Estimates only: a machine-learned model predicted what each named method would give, and no value below is a calculation or measurement. Some random noise has been added.

Question: For B on a host lattice site at the boundary between Si(100) and a film of Y2Au (remark: an idealized interface), what is the segregation energy (negative when the best interface site is more stable than a site inside the semiconductor) in ML-predicted r2SCAN? Answer: about -1.3 eV.
The ML-predicted r2SCAN value of the dopant segregation energy (best interface site relative to the semiconductor interior, negative if the interface is preferred) for one Cr atom in an interstitial position at the junction of ScB12 and Si(100) (remark: an idealized interface) is -2.3 eV.
We report the ML-predicted HSE06 E_bind (neutral defects, > 0 is attractive) for the Al-N pair (Al_i–N_i) in monoclinic zirconium oxide as 4.0 eV.
If you need the interfacial segregation energy for an interstitial Mo atom at the interface of Os on Si(111) (remark: an idealized interface), ML-predicted r2SCAN gives -2.2 eV.
The ML-predicted r2SCAN+rVV10 work of separation after relaxation for Sb(0001) on ZrO2-terminated BaZrO3(001) with Cr at a dose of 4.9e14 cm^-2 trapped beneath the film (remark: this method failed a lab check: a work of adhesion's change between two substrates) is 0.8 J/m2.
Using ML-predicted r2SCAN, we find that the segregation energy (minimum dopant energy over interface sites minus its energy within the semiconductor) for Se on the Si sublattice at the Si(100) face beneath a layer of TiAl3 (remark: an idealized interface) is -2.06 eV.
The ML-predicted r2SCAN+rVV10 value of the work of separation after relaxation for Ag(111) bonded to LaAlO3(10-14) with 13.6 atoms of Ti per square nanometre in between (remark: this method failed a lab check: a work of adhesion's change between two substrates) is 2.80 J/m2.
For the H–Si complex (HAs–SiAs) in cubic BAs, the E_b for neutral pair from neutral constituents (positive if bound) expected from ML-predicted HSE06 is 0.9 eV.
For Ir(111) on Sr2TiO4(001) with a sheet density of 1.0e15 Al atoms per cm² trapped beneath the film (remark: not checked against measurements), the ML-predicted r2SCAN impurity-modified work of separation is 1.1 J/m2.
For the binding energy E$_{b}$ for neutral defects (> 0 is attractive) for F$_{Ge}$-Se$_{Ge}$ in Ge, the ML-predicted HSE06 value is 2.0 eV.
System: the Li_i defect trapped by the TeV cluster in germanium (Ge); functional: ML-predicted HSE06; interstitial detachment energy (cost of moving the added interstitial far from the cluster, all species neutral): 1.5 eV.
At the ML-predicted HSE06 level, the complex binding energy (> 0 is attractive) for neutral defects for a Nb dopant on a Ti site adjacent to a Cd dopant on a Sr site in tetragonal TiSrO3 (No. 140) is about 0.77 eV.
The ML-predicted HSE06 prediction for the binding energy (positive if they attract) (between neutral defects) of a Cl–Na defect pair (Cl_N–Na_i) in 2H-AlN is 1.0 eV.
For the relaxed film-substrate work of separation for the Bi(0001)/CoSi2(110) boundary decorated with N at 9.2 atoms per nm² (remark: this method has passed no lab check, and failed one on pairs that react), the ML-predicted r2SCAN+rVV10 value is 0.8 J/m2.
